The following values are all machine-learning estimates of the named functional's results, rather than calculations or measurements. Some random noise has been added.

The entry for one Se atom in place of a host Si atom at the interface of Si(001) with an overlayer of NiGe (remark: an idealized interface) records the estimated r2SCAN segregation energy (final minus initial energy as the dopant leaves the semiconductor interior for the best interface site) as -1.7 eV.
The entry for a vacant Sr site immediately neighbouring a single P atom replacing O in tetragonal SrTiO3 records the estimated HSE06 pair dissociation energy (energy needed to split the neutral pair into isolated neutral defects) as about 3.0 eV.
Turning to the Ru_Al substitutional defect in the first coordination shell of Cd on the Al sublattice in Al2O3 (R-3c), the estimated HSE06 complex binding energy (sum of the two neutral formation energies minus that of the neutral pair) amounts to about 1.0 eV.
The interfacial work of separation (both surfaces relaxed, impurity retained by the one that binds it more strongly) obtained with estimated r2SCAN for the Rh(111)/FeB-type TiSi(110) interface after the addition of N at a coverage of 2/3 ML (remark: not checked against measurements) is 2.78 J/m2.
In estimated r2SCAN, the segregation energy (dopant energy at the best interface site minus that inside the semiconductor) associated with substitutional Se at the HfZn2/Si(110) interface (remark: an idealized interface) is -2.15 eV.
The work of adhesion (energy per area to part the interface into relaxed surfaces, leaving the impurity where the energy is lower) that estimated r2SCAN+rVV10 assigns to Os(0001) on delafossite-type PdCoO2(01-12) with B impurities at 1.3e15 cm⁻² where the two meet (remark: this method has passed no lab check, and failed one on pairs that react) is 3.3 J/m2.
